Estimates, from a fitted model

For each compound: ML-estimated hardness [gigapascals]; ML-estimated volume per atom [Å^3]; ML-estimated elastic modulus [GPa]
Mg14Sn3GeC3: 5.0 19.77 120
Ba2MgN2: 3.7 22.3 57
Hf0.68Nb0.32B2: 21 9.55 558
RbLu2Tb3S5: 3.6 23.3 100
NbTiP: 10 15.15 290
ZnN: 6.3 11.24 170
GdHo2NbO7 (space group Cmcm, orthorhombic): 9 13.23 200
Ta0.21Nb0.79C: 17 10.99 480
Ag2Sn(GeS3)2: 1.5 22.6 41
Ba2.7Y0.3Ge4: 2.9 29.6 56
Sr3Co2Pb2Cu2: 2.9 24.5 66
Ge0.2Te0.12Ba0.8O0.88: 3.7 22.6 68
CsHoSe2 (space group R-3m, rhombohedral): 1.6 31.8 59
La2NGe3: 4.6 21.8 110
TiRe2: 12 15.40 270
Pd4Pt3: 0.8 14.85 160
BrCr2: 2.6 17.87 59
Co4Cu7: 2.3 11.54 160
TiIn3: 2.0 21.0 120
La6MgFe6S16: 3.0 20.5 90
Sc5Mn3: 3.7 19.60 90
NaAl0.98Ga0.02Si: 2.4 21.3 55
MoC: 23 10.25 546
Yb2Er3PbC5: 5.5 16.70 130